Formula & Space group & Case & Functional & Ionization potential [eV] \\
\hline
F$_{6}$IrRb$_{3}$ & C2/m, monoclinic & (30$\bar{1}$) surface, from the bulk band edges & ML-r2SCAN+U & 4.73 \\
LaGdCu2O2Te2 & P4mm & (103) surface, from the bulk band edges & ML-DFT-r2SCAN & 3.95 \\
BeGe$_{3}$O$_{7}$ & Cmcm, orthorhombic & (021) surface, from the bulk band edges & ML-DFT-HSE06 & 9.20 \\
BrCsF$_{6}$ & R$\bar{3}$, rhombohedral & (11$\bar{2}$6) surface, from the bulk band edges & ML-DFT-HSE06 & 8.82 \\
AgSiTe$_{2}$ & P2$_{1}$/c, monoclinic & (011) surface, from the bulk band edges & ML-DFT-HSE06 & 5.25 \\
(110) FrSrF3 surface & Pm-3m & from the bulk band edges & ML-DFT-HSE06 & 8.91 \\
Cd$_{2}$NiO$_{6}$U & P2$_{1}$/c, monoclinic & (10$\bar{1}$) surface, from the bulk band edges & ML-r2SCAN+U & 6.24 \\
FeMg$_{2}$O$_{12}$P$_{3}$Sr & Imma, orthorhombic & (301) surface, from the bulk band edges & ML-DFT-HSE06 & 8.30 \\
Cu3TiTa3O11 & P6322 & (10-10) surface, from the bulk band edges & ML-DFT-HSE06 & 6.55 \\
CuLuO$_{4}$ & C2/c, monoclinic & (021) surface, from the bulk band edges & ML-DFT-r2SCAN & 6.78 \\
N & P$\bar{1}$, triclinic & ($\bar{1}$11) surface, from the bulk band edges & ML-r2SCAN+rVV10 & 8.19 \\
Al$_{2}$CdO$_{11}$Te$_{3}$ & P1, triclinic & (1$\bar{1}$2) surface, from the bulk band edges & ML-DFT-HSE06 & 7.98 \\
ordered In$_{0.5}$GaAl$_{0.5}$O$_{3}$ & Pbcn, orthorhombic & (111) surface, from the bulk band edges & ML-DFT-r2SCAN & 7.40 \\
H$_{16}$Mo$_{14}$O$_{6}$S$_{2}$Zn & R3c, rhombohedral & (13$\bar{4}$1) surface, from the bulk band edges & ML-DFT-HSE06 & 5.63 \\
α-O$_{8}$V$_{2}$Zn$_{3}$ & - & (131) surface, from the bulk band edges & ML-DFT-r2SCAN & 7.81 \\
CaLa$_{2}$MoO$_{6}$ & P2$_{1}$/c, monoclinic & (10$\bar{1}$) surface, from the bulk band edges & ML-DFT-HSE06 & 3.97 \\
F$_{5}$OTl$_{2}$W & I4mm, tetragonal & (001) surface, from the bulk band edges & ML-DFT-HSE06 & 5.51 \\
ZnSiN2 & I-42d & (102) surface, from the bulk band edges & ML-DFT-r2SCAN & 6.60 \\
Br$_{6}$Cs$_{2}$Te & Fm$\bar{3}$m, cubic & (111) surface, from the bulk band edges & ML-DFT-HSE06 & 6.36 \\
Ca3Al2O6 & R3 & (10-11) surface, from the bulk band edges & ML-DFT-r2SCAN & 5.38 \\
Ba$_{2}$Ge & Fm$\bar{3}$m, cubic & (110) surface, from the bulk band edges & ML-DFT-HSE06 & 2.56 \\
CrNbO$_{4}$ & Cmcm, orthorhombic & (112) surface, from the bulk band edges & ML-r2SCAN+U & 6.69 \\
Co$_{2}$P$_{2}$S$_{6}$ & C2/m, monoclinic & (110) surface, from the bulk band edges & ML-r2SCAN+rVV10 & 5.99 \\
Ca2CuFeO3S & P4/nmm & (100) surface, from the bulk band edges & ML-DFT-r2SCAN & 3.71 \\
C13H12N4O2 & P21/m & (001) surface, from the bulk band edges & ML-DFT-HSE06 & 5.91 \\
AlCrCu$_{2}$O$_{4}$ & P$\bar{3}$m1, trigonal & (01$\bar{1}$1) surface, from the bulk band edges & ML-r2SCAN+U & 4.55 \\
Ag3ScF6 & C2/m & (100) surface, from the bulk band edges & ML-DFT-r2SCAN & 6.60 \\
LiO$_{4}$PRb$_{2}$ & Pmmn, orthorhombic & (001) surface, from the bulk band edges & ML-DFT-r2SCAN & 4.19 \\
RbS$_{4}$TlY$_{2}$ & P$\bar{6}$m2, hexagonal & (10$\bar{1}$1) surface, from the bulk band edges & ML-DFT-HSE06 & 4.76 \\
BiO$_{6}$SbSr$_{2}$ & R$\bar{3}$, rhombohedral & (11$\bar{2}$0) surface, from the bulk band edges & ML-DFT-r2SCAN & 5.33 \\
F$_{6}$HgSn & P$\bar{1}$, triclinic & (010) surface, from the bulk band edges & ML-DFT-r2SCAN & 9.68 \\
CdSe$_{4}$SnSr & Ama2, orthorhombic & (010) surface, from the bulk band edges & ML-r2SCAN+rVV10 & 4.94 \\